Surrogate-model predictions

Q: What does estimated r2SCAN+rVV10 give for a NbRh₃(100) [Pm-3m]/YH₂(111) [Fm-3m] junction?
A: The work of separation per unit area is 2.91 J/m^2.

Q: What does estimated r2SCAN+rVV10 give for Pm-3m PrCd(111) on Fm-3m RaF2(111) (remark: this method failed a lab check: work of separation)?
A: The work of separation per unit area is 0.74 J/m^2.

Task: estimate the estimated r2SCAN+rVV10 result for Cmmm Ta5B6(010) on P-4m2 HgCdTe2(001) [zincblende (100)] (remark: this method failed a lab check: work of separation).
Answer: work of separation per unit area 1.45 J/m^2

Task: estimate the estimated r2SCAN+rVV10 result for a MoN(10-10) [P6₃mc]/MnBi(10-10) [P6₃/mmc] junction.
Answer: work of separation per unit area 1.69 J/m^2

Q: What does estimated r2SCAN+rVV10 give for R-3m RbYS2(0001) on P4/nmm NdOCl(001)?
A: The work of separation per unit area is 0.18 J/m^2.

Task: estimate the estimated r2SCAN+rVV10 result for a WSi₂(001) [I4/mmm]/HfO₂(11-1) [P2₁/c] junction (remark: this method failed a lab check: work of separation).
Answer: work of separation per unit area 1.75 J/m^2

Q: What does estimated r2SCAN+rVV10 give for a La₂Zr₂O₇(110) [Fd-3m]/DyNiSb(110) [F-43m] junction?
A: The work of separation per unit area is 1.04 J/m^2.

Task: estimate the estimated r2SCAN+rVV10 result for a Ru(10-10) [P6₃/mmc]/VP(10-10) [P6₃/mmc] junction.
Answer: work of separation per unit area 4.36 J/m^2

Task: estimate the estimated r2SCAN+rVV10 result for a ZrC(100) [Fm-3m]/SrSb₂O₆(10-12) [P-31m] junction (remark: this method failed a lab check: work of separation).
Answer: work of separation per unit area 1.57 J/m^2

Task: estimate the estimated r2SCAN+rVV10 result for a Zr₅Si₃(0001) [P6₃/mcm]/CaMg₂Sb₂(0001) [P-3m1] junction (remark: this method failed a lab check: work of separation).
Answer: work of separation per unit area 2.4 J/m^2

Q: What does estimated r2SCAN+rVV10 give for P63/mmc Ta2GaC(0001) on I41/a BaMoO4(101) (remark: this method failed a lab check: work of separation)?
A: The work of separation per unit area is 1.14 J/m^2.

Task: estimate the estimated r2SCAN+rVV10 result for a MgPd(110) [Pm-3m]/SiSe₂(110) [Ibam] junction (remark: this method failed a lab check: work of separation).
Answer: work of separation per unit area 0.46 J/m^2

Task: estimate the estimated r2SCAN+rVV10 result for a Ta₅Si₃(110) [I4/mcm]/Al₂O₃(01-12) [R-3c] junction (remark: this method failed a lab check: work of separation).
Answer: work of separation per unit area 2.39 J/m^2

Task: estimate the estimated r2SCAN+rVV10 result for an YAg(110) [Pm-3m]/ZrB₁₂(100) [Fm-3m] junction.
Answer: work of separation per unit area 3.43 J/m^2

Task: estimate the estimated r2SCAN+rVV10 result for the O-terminated PtCoO₂(01−11)–In(101) interface (remark: this method has passed no lab check, and failed one on pairs that react).
Answer: interface separation energy 2.06 J/m^2

Q: What does estimated r2SCAN+rVV10 give for Fm-3m Au(111) on P4/nmm AgLaOS(001) (remark: this method failed a lab check: work of separation)?
A: The work of separation per unit area is 1.48 J/m^2.

Task: estimate the estimated r2SCAN+rVV10 result for a BaZnO₂(10-10) [P3₁21]/YPO₄(110) [I4₁/amd] junction.
Answer: work of separation per unit area 1.09 J/m^2

Task: estimate the estimated r2SCAN+rVV10 result for Al3Sc(111) on CoSi(110) (FeSi structure) (remark: this method has passed no lab check, and failed one on pairs that react).
Answer: interface separation energy 2.62 J/m^2

Task: estimate the estimated r2SCAN+rVV10 result for Fm-3m Pd(110) on F-43m LiZnP(110) (remark: this method failed a lab check: work of separation).
Answer: work of separation per unit area 2.79 J/m^2

Q: What does estimated r2SCAN+rVV10 give for R-3c LaCuO3(01-12) on P-3m1 CaI2(0001) (remark: this method failed a lab check: work of separation)?
A: The work of separation per unit area is 0.32 J/m^2.

Task: estimate the estimated r2SCAN+rVV10 result for Pm-3m ScPt(110) on Immm K2PtS2(001) (remark: this method failed a lab check: work of separation).
Answer: work of separation per unit area 0.36 J/m^2

Task: estimate the estimated r2SCAN+rVV10 result for a HfO₂(011) [Pbca]/AlGaN₂(100) [Pmc2₁] [wurtzite (11-20)] junction.
Answer: work of separation per unit area 2.07 J/m^2

Q: What does estimated r2SCAN+rVV10 give for Immm V3B4(001) on I41/amd MoB(001)?
A: The work of separation per unit area is 5.77 J/m^2.

Task: estimate the estimated r2SCAN+rVV10 result for Im-3m Fe(110) on R-3m TlBiTe2(0001) (remark: this method failed a lab check: work of separation).
Answer: work of separation per unit area 0.68 J/m^2